Si0.63Te0.37 glass | ML-r2SCAN+rVV10 (remark: a learned potential made the glass) | modulus of elasticity 42 GPa
GaAs0.5Sb0.5/InP on In0.25Al0.75As(001) | ML-HSE06 + SOC (remark: this method failed a lab check) | conduction band lineup (InP measured from GaAs0.5Sb0.5) -0.3 eV
In2Te2Se (R-3m), (0001) facet | ML-DFT (PBEsol) | WF 5.5 eV
GdPaBeTlF11 (P21/m) | ML-r2SCAN meta-GGA | hole effective mass 5 m₀